Surrogate-model predictions

ML-r²SCAN+rVV10 predicts that the ZrTe (11-20)/TaSi2 (10-10) interface has a work of separation per unit area of 2.55 J m⁻².
ML-r²SCAN+rVV10 gives Ca(111) on BaF2(111) (fluorite structure) (remark: this method failed a lab check: a work of adhesion's change between two substrates) an interface separation energy of 0.5 J m⁻².
ML-r²SCAN+rVV10 predicts that the MgO (001)–Ca (001) interface (remark: this method failed a lab check: a work of adhesion's change between two substrates) has an interface separation energy of 0.3 J m⁻².
ML-r²SCAN+rVV10 gives the BaNb4O6 (100)/Ba2Nb5O9 (001) interface a work of separation per unit area of 3.37 J m⁻².
ML-r²SCAN+rVV10 gives the Li2O (110)–Cr (110) interface (remark: this method failed a lab check: a work of adhesion's change between two substrates) an interface separation energy of 1.71 J m⁻².
ML-r²SCAN+rVV10 gives the ScS (100)/Cu2ZnGeTe4 (001) interface (remark: this method failed a lab check: work of separation) a work of separation per unit area of 1.12 J m⁻².
ML-r²SCAN+rVV10 predicts that the YSi (010)/YbIn (110) interface has a work of separation per unit area of 1.75 J m⁻².
ML-r²SCAN+rVV10 gives the Fe (110)/Ru5Si3 (100) interface a work of separation per unit area of 4.55 J m⁻².